Surrogate-model predictions

Ama2 Sr2GeSe4(010) on Fdd2 Ag2O3(010) was studied in surrogate r²SCAN+rVV10, where its interfacial work of separation equals 1.74 J/m2.

Cs2PtCl6(100) [Fm-3m] covered by WB(001) [I41/amd] was studied in surrogate r²SCAN+rVV10 (remark: this method failed a lab check: work of separation), where its interfacial work of separation equals 0.23 J/m2.

Within surrogate r²SCAN+rVV10, Fm-3m HfC(100) on P-6m2 MoP(10-11) is found to have an interfacial work of separation of 2.7 J/m2.

YB12(110) [Fm-3m] covered by HoHg(100) [Pm-3m] was studied in surrogate r²SCAN+rVV10, where its interfacial work of separation equals 3.81 J/m2.

Within surrogate r²SCAN+rVV10, BaF2(110) [Fm-3m] covered by TbMg(110) [Pm-3m] (remark: this method failed a lab check: work of separation) is found to have an interfacial work of separation of 0.72 J/m2.

Tb(0001) [P63/mmc] covered by TaB(010) [Cmcm] was studied in surrogate r²SCAN+rVV10, where its interfacial work of separation equals 4.07 J/m2.

Zr(0001) [P63/mmc] covered by HfRu(110) [Pm-3m] was studied in surrogate r²SCAN+rVV10, where its interfacial work of separation equals 4.11 J/m2.

Within surrogate r²SCAN+rVV10, K2Te(111) [Fm-3m] covered by NbP(101) [I41md] (remark: this method failed a lab check: work of separation) is found to have an interfacial work of separation of 0.31 J/m2.

Fd-3m YPt2(110) on Cc Cu2GeSe3(010) was studied in surrogate r²SCAN+rVV10 (remark: this method failed a lab check: work of separation), where its interfacial work of separation equals 1.78 J/m2.

Bi2SiO5(110) [Cmc21] covered by HfGe2(010) [Cmcm] was studied in surrogate r²SCAN+rVV10 (remark: this method failed a lab check: work of separation), where its interfacial work of separation equals 1.79 J/m2.

Within surrogate r²SCAN+rVV10, the YVO4(110)–Rh(001) interface (remark: this method failed a lab check: a work of adhesion's change between two substrates) is found to have an interfacial work of separation of 1.32 J/m2.

TaAs2(10-1) [C2/m] covered by Ti3O(0001) [P-31c] was studied in surrogate r²SCAN+rVV10, where its interfacial work of separation equals 3.3 J/m2.

Within surrogate r²SCAN+rVV10, Fd-3m LaRh2(110) on Fd-3m LaPt2(100) is found to have an interfacial work of separation of 3.1 J/m2.

P4/mmm FePt(101) on Fd-3m Si(100) was studied in surrogate r²SCAN+rVV10 (remark: this method failed a lab check: work of separation), where its interfacial work of separation equals 3.1 J/m2.

InGaO3(0001) [P63/mmc] covered by CuAu3(111) [Pm-3m] was studied in surrogate r²SCAN+rVV10 (remark: this method failed a lab check: work of separation), where its interfacial work of separation equals 0.97 J/m2.

I4/m Ga2Te5(101) on P212121 GeF2(011) was studied in surrogate r²SCAN+rVV10, where its interfacial work of separation equals 0.19 J/m2.

Co2FeSi(111) [Fm-3m] covered by Ti2InN(0001) [P63/mmc] was studied in surrogate r²SCAN+rVV10, where its interfacial work of separation equals 5.3 J/m2.

V2AlC(0001) [P63/mmc] covered by Cr(110) [Im-3m] was studied in surrogate r²SCAN+rVV10, where its interfacial work of separation equals 4.88 J/m2.

ZnSnAs2(110) [I-42d] covered by Bi2Se3(0001) [R-3m] was studied in surrogate r²SCAN+rVV10, where its interfacial work of separation equals 0.22 J/m2.

Within surrogate r²SCAN+rVV10, FeNi3(111) [Pm-3m] covered by AcH2(111) [Fm-3m] is found to have an interfacial work of separation of 2.41 J/m2.

Within surrogate r²SCAN+rVV10, Sc2Si2O7(010) [C2/m] covered by HgIn(10-14) [R-3m] (remark: this method failed a lab check: work of separation) is found to have an interfacial work of separation of 0.66 J/m2.

Within surrogate r²SCAN+rVV10, KCuO2(010) [Cmcm] covered by Cu3Ge(100) [Pmmn] (remark: this method failed a lab check: work of separation) is found to have an interfacial work of separation of 0.32 J/m2.

NaH(100) [Fm-3m] covered by Cu3VSe4(100) [P-43m] was studied in surrogate r²SCAN+rVV10, where its interfacial work of separation equals 0.81 J/m2.

Within surrogate r²SCAN+rVV10, TmIn3(100) [Pm-3m] covered by Ta(100) [Im-3m] is found to have an interfacial work of separation of 3.37 J/m2.

Within surrogate r²SCAN+rVV10, the rutile-type GeO2(110)–Ag(001) interface (remark: this method failed a lab check: a work of adhesion's change between two substrates) is found to have an interfacial work of separation of 1.09 J/m2.

SiC(110) [F-43m] covered by BAs(110) [F-43m] was studied in surrogate r²SCAN+rVV10, where its interfacial work of separation equals 2.36 J/m2.

Within surrogate r²SCAN+rVV10, Zr(10-10) [P63/mmc] covered by ZrB2(0001) [P6/mmm] is found to have an interfacial work of separation of 7.76 J/m2.

Within surrogate r²SCAN+rVV10, RhSi(100) [P213] covered by ZrTe2(0001) [P-3m1] is found to have an interfacial work of separation of 0.87 J/m2.

Ir(111) [Fm-3m] covered by Hf5Al3N(10-10) [P63/mcm] was studied in surrogate r²SCAN+rVV10, where its interfacial work of separation equals 5.17 J/m2.

ThNi2(10-11) [P6/mmm] covered by ZrGe2(010) [Cmcm] was studied in surrogate r²SCAN+rVV10, where its interfacial work of separation equals 3.02 J/m2.

CaCN2(01-12) [R-3m] covered by MgPdF6(01-12) [R-3] was studied in surrogate r²SCAN+rVV10, where its interfacial work of separation equals 0.82 J/m2.

Within surrogate r²SCAN+rVV10, Im-3m Fe(110) on I-42m Cu2CdGeTe4(103) (remark: this method failed a lab check: work of separation) is found to have an interfacial work of separation of 2.27 J/m2.